Estimated by a model fitted to DFT

ML-estimated r²SCAN+rVV10 gives P6₃/mmc boron nitride (0001) covered by Pm-3m NdHg(100) (remark: this method failed a lab check: work of separation) a work of separation of 0.3 J/m². ML-estimated r²SCAN+rVV10 predicts that P-3m1 Ti2O(10-10) on R-3m Al4C3(0001) (remark: this method failed a lab check: work of separation) has a work of separation of 2.5 J/m².